Values estimated by a neural network for real and hypothetical materials (not simulated directly).

| Formula | Space group | Theory | Result |
|---|---|---|---|
| Rh2BaGeS6 | P1 | ML-r2SCAN + spin-orbit coupling | energy separation of the spin-split conduction bands 7.1 meV |
| scheelite-type ZnCaF4 | - | ML-DD-r2SCANH with spin-orbit coupling | smallest vertical gap relative to the band gap E_g, both from DD-r2SCANH 0.001 eV |